Surrogate-model predictions

* P6/mmm YSi2(11-20) on I41/a SrWO4(112): ML-predicted r²SCAN+rVV10 (remark: this method failed a lab check: work of separation) work of separation 0.8 J/m²
* rhombohedral CuAlO₂(011̄2)/α-GaGeTe(0001): ML-predicted r²SCAN+rVV10 work of separation 0.4 J/m²
* L12 NbIr₃(100)/cubic PtP₂(100): ML-predicted r²SCAN+rVV10 (remark: this method failed a lab check: work of separation) work of separation 4.5 J/m²
* cubic TmMg(110)/trigonal SiO₂(101̄0): ML-predicted r²SCAN+rVV10 (remark: this method failed a lab check: work of separation) work of separation 3.5 J/m²
* film of Pd(111) on Li-terminated γ-LiAlO2-structured LiAlO₂(101): ML-predicted r²SCAN+rVV10 (remark: this method failed a lab check: a work of adhesion's change between two substrates) work of separation 0.8 J/m²
* Ru(0001) on CdF2(110) (fluorite structure): ML-predicted r²SCAN+rVV10 (remark: this method failed a lab check: a work of adhesion's change between two substrates) work of separation 1.4 J/m²
* cubic SrMg(110)/monoclinic Hf₂Te(100): ML-predicted r²SCAN+rVV10 work of separation 1.4 J/m²
* tetragonal ZrO₂(001)/tetragonal ZnP₂(001): ML-predicted r²SCAN+rVV10 work of separation 0.8 J/m²
* P63/mmc Ru(0001) on P63/mcm Zr5Al3C(0001): ML-predicted r²SCAN+rVV10 work of separation 4.7 J/m²
* orthorhombic Ag₃AsS₄(010)/trigonal La₂O₃(0001): ML-predicted r²SCAN+rVV10 work of separation 0.7 J/m²
* Pm-3m PrCd(110) on Fm-3m Cu(100): ML-predicted r²SCAN+rVV10 work of separation 2.6 J/m²
* fcc Au(100)/orthorhombic Cu₃Sn(001): ML-predicted r²SCAN+rVV10 work of separation 2.2 J/m²
* trigonal Ta₂C(011̄1)/trigonal BaMg₂Bi₂(101̄1): ML-predicted r²SCAN+rVV10 (remark: this method failed a lab check: work of separation) work of separation 1.3 J/m²
* I4/mcm Zr2Si(101) on P6/mmm YSi2(11-20): ML-predicted r²SCAN+rVV10 work of separation 2.6 J/m²
* L21 Co₂MnAl(100)/orthorhombic YGe₃(010): ML-predicted r²SCAN+rVV10 work of separation 4.1 J/m²
* hexagonal Cd(101̄0)/hexagonal Ru(101̄1): ML-predicted r²SCAN+rVV10 work of separation 3 J/m²
* tetragonal MoSi₂(110)/cubic LaNi₂(111): ML-predicted r²SCAN+rVV10 work of separation 2.8 J/m²
* α-Cr₂O₃(011̄2)/tetragonal NiSi₃P₄(100): ML-predicted r²SCAN+rVV10 work of separation 1 J/m²
* tetragonal CrO₂(100)/trigonal Tm₂O₂S(011̄1): ML-predicted r²SCAN+rVV10 (remark: this method failed a lab check: work of separation) work of separation 1.2 J/m²
* Fm-3m KF(100) on P-3m1 Hf2N2S(01-11): ML-predicted r²SCAN+rVV10 work of separation 0.5 J/m²
* tetragonal LaCuOS(101)/rhombohedral RbLuSe₂(101̄4): ML-predicted r²SCAN+rVV10 work of separation 1.1 J/m²
* orthorhombic FeB(001)/hexagonal MoN(101̄0): ML-predicted r²SCAN+rVV10 work of separation 4 J/m²
* cubic YMg(111)/cubic TaC(100): ML-predicted r²SCAN+rVV10 work of separation 2.2 J/m²
* Pnma Co2Si(100) on P6/mmm La10Si8O3(10-10): ML-predicted r²SCAN+rVV10 work of separation 3.8 J/m²
* film of CoAl(110) on B-type pentoxide-structured Ta₂O₅(110): ML-predicted r²SCAN+rVV10 (remark: this method failed a lab check: a work of adhesion's change between two substrates) work of separation 1.3 J/m²
* P42/mnm TaO2(100) on R-3m RbTbSe2(10-14): ML-predicted r²SCAN+rVV10 (remark: this method failed a lab check: work of separation) work of separation 0.6 J/m²
* orthorhombic TiGe₂(001)/rhombohedral SbI₃(0001): ML-predicted r²SCAN+rVV10 (remark: this method failed a lab check: work of separation) work of separation 0.5 J/m²
* Im-3m V(110) on Ccce AuSn4(010): ML-predicted r²SCAN+rVV10 work of separation 2.9 J/m²
* I4/mcm Pt3Ge(101) on P63/mmc Re(0001): ML-predicted r²SCAN+rVV10 work of separation 4.5 J/m²
* film of CuPd(110) on Ti-terminated 312 MAX-structured Ti₃AlC₂(0001): ML-predicted r²SCAN+rVV10 (remark: this method has passed no lab check, and failed one on pairs that react) work of separation 4.7 J/m²
* I4/mmm HfH2(101) on I-42d CuGaSe2(103): ML-predicted r²SCAN+rVV10 (remark: this method failed a lab check: work of separation) work of separation 1.5 J/m²
* P63/mmc Co(0001) on Fm-3m AgCl(100): ML-predicted r²SCAN+rVV10 (remark: this method failed a lab check: work of separation) work of separation 1.2 J/m²